Provenance: each value below was estimated by a machine-learned model emulating the named method, and none was calculated or measured. Some random noise has been added.

What does ML-r2SCAN+rVV10 give for the relaxed separation energy per unit area of an interface holding 6.8 atoms/nm² of Si between Tl(0001) and C40-type TaSi2(10-11) (remark: this method has passed no lab check, and failed one on pairs that react)? about 1.0 J/m².
In ML-r2SCAN, the work of separation after relaxation associated with baddeleyite-type HfO2(111) covered first with 8.2e14 atoms/cm² of Zr and then with Cu(111) (remark: not checked against measurements) is about 2.2 J/m².
The ML-r2SCAN result for the relaxed separation work of the Ta(110)/rock salt-type NaCl(001) stack with N at an areal density of 5.8 nm^-2 between the layers (remark: not checked against measurements) is 0.1 J/m2.
Within ML-r2SCAN+rVV10, the relaxed separation energy per unit area for a film of Rh(111) on orthorhombic perovskite-type SrHfO3(001) with a sheet density of 1.1e15 Mn atoms per cm² at the interface (remark: this method failed a lab check: a work of adhesion's change between two substrates) comes to 2.39 J/m2.
The ML-r2SCAN+rVV10 data give the separation energy per unit area (after relaxation, impurity kept on the side that minimizes the energy) for a layer of Sn(100) on a substrate of Nb-ended Nb2AlC(0001) (211 MAX structure) with 0.80 ML of S sandwiched between them (remark: this method has passed no lab check, and failed one on pairs that react) as 0.69 J/m².
Question: For Sb(0001) on CuAl2-type W2B(101) with 2.33 ML of H where the two meet (remark: not checked against measurements), what is the relaxed film-substrate work of separation in ML-r2SCAN? Answer: about 0.41 J/m2.
For the Cu(111)/Ta3N5(011) (pseudobrookite structure) interface with 6.2 O atoms per square nanometre (remark: this method failed its lab check), we find the ML-r2SCAN+rVV10 separation energy per unit area (after relaxation, impurity kept on the side that minimizes the energy) to be 1.58 J/m².
Note that the ML-r2SCAN interfacial work of separation for the W(110)/δ-MoN-type MoN(10-11) interface after the addition of C impurities at 7.0e14 cm⁻² (remark: not checked against measurements) is 2.79 J/m².
For Mg(0001) on B-ended aluminium diboride-type MgB2(0001) with 0.57 ML of P where the two meet (remark: this method has passed no lab check, and failed one on pairs that react), the film-substrate work of separation (including relaxation, with the impurity remaining on the surface where it is more stable) expected from ML-r2SCAN+rVV10 is 2.0 J/m2.
For a system consisting of Cu(001)/Si2N2O(010) (sinoite structure) with 1/2 ML of Cl between film and substrate (remark: not checked against measurements), the ML-r2SCAN work of separation (relaxed separated slabs minus the joined interface, per unit area, with the impurity on its preferred side) is 0.11 J/m2.
